Properties predicted by machine learning for materials that may not exist.

When Eu$_{2}$Zr$_{4}$I$_{13}$ (01$\bar{1}$3) in P3m1 is calculated with ML-r2SCAN, the surface formation energy is 0.11 J/m².
We ran ML-r²SCAN+rVV10 on Hg2Ca3O4(OH)Cl in C2/m and found that its bulk modulus B is 46.8 GPa.
When TlCrMoF$_{6}$ in C2/c is calculated with ML-r²SCAN+U, the m$_{e}$* is 12.3 m0.
When Hf$_{21}$Zr$_{5}$Bi$_{3}$Sb$_{7}$ in Pmm2 is calculated with ML-PBEsol, the estimated energy gap is 0.00 eV.
We ran ML-r2SCAN on BaPb$_{3}$F$_{8}$ in P$\bar{3}$ and found that its ε(0) is 25.9.
When ScRh$_{2}$Cu in P4/mmm is calculated with ML-r2SCAN, the estimated energy gap is 0.00 eV.
When Mg$_{2}$IrAl$_{3}$ (11$\bar{2}$1) in P$\bar{3}$m1 is calculated with ML-r2SCAN, the surface formation energy is 1.06 J/m².
When the Re(0001)–ZnGa$_{2}$O$_{4}$(001) (spinel type) interface is calculated with ML-r²SCAN+rVV10 with HSE06 band edges, the Schottky barrier Φ$_{n}$ is 0.96 eV.
We ran ML-HSE06 on a learned potential's paths on Sr vacancy hopping in Sr$_{6}$AlSb(BO$_{3}$)$_{6}$ in R$\bar{3}$ (ion charge: 2, path: the easiest) and found that its activation barrier for hopping is 1.69 eV.
When K$_{2}$Dy$_{4}$Ge$_{4}$S$_{9}$ in C2/m is calculated with ML-r2SCAN, the bulk modulus B is 40.1 GPa.
We ran ML-r²SCAN+rVV10 on Ba$_{3}$SrI$_{8}$ in I4/mmm and found that its effective mass (holes) is 1.18 m0.
We ran ML-r²SCAN+rVV10 on the (001) surface of RbNa2In3I6 in C2/m and found that its surface formation energy is 0.21 J/m².
We ran ML-r²SCAN+rVV10 with HSE06 band edges on a hexagonal Ti$_{2}$AlC(0001)/tetragonal InGaAs$_{2}$(100) [zincblende (110)] Schottky contact (remark: this method failed a lab check) and found that its Schottky barrier Φ$_{n}$ is -0.14 eV.
When MgZr$_{2}$Zn$_{3}$ in P4/mmm is calculated with ML-r2SCAN, the plasma energy is 3.51 eV.
When Cr at the Sn position in NaInSnO$_{4}$ in Pmc2$_{1}$ (in the growth that favours it most) is calculated with ML-r²SCAN with HSE06 band edges (remark: further charges may be stable), the ΔH$_{f}$ (E$_{F}$ = E$_{VBM}$ + E$_{g}$/2) is 0.60 eV.
When the interface of MgSe$_{0.0625}$S$_{0.9375}$ with Hg$_{0.5}$Cd$_{0.5}$Se$_{0.0625}$Te$_{0.9375}$ grown on GaAs(110) is calculated with ML-HSE06 + spin-orbit coupling (remark: this method failed a lab check), the E$_{v}$(first layer) - E$_{v}$(second layer) is -2.49 eV.